## Co4Ni4Pd (Cmm2, orthorhombic)
ML-r2SCAN meta-GGA results
universal anisotropic index: 0.9

## Zr3NiIr2GaAl2 (Amm2, orthorhombic)
ML-r2SCAN meta-GGA results
universal anisotropic index: 1.5

## Sc4Mg3Pt10 (Cmce, orthorhombic)
ML-r2SCAN meta-GGA results
universal anisotropic index: 0.4

## YZn2Rh3 (P4/mmm, tetragonal)
ML-r2SCAN meta-GGA results
universal anisotropic index: 0.3